Estimates for ideal, clean interfaces

film of Zr₂Ni(101) on CdP₂(100) by surrogate r2SCAN+rVV10 (remark: this method failed a lab check: work of separation) => work of separation 2.8 J/m²
I4/mcm RbN3(001) on F-43m InAs(100) by surrogate r2SCAN+rVV10 => work of separation 0.8 J/m²
film of HfRu(100) on LaRh(010) by surrogate r2SCAN+rVV10 => work of separation 2.9 J/m²
film of Ti₂InN(0001) on Ba₂ZnAs₂(110) by surrogate r2SCAN+rVV10 (remark: this method failed a lab check: work of separation) => work of separation 1.5 J/m²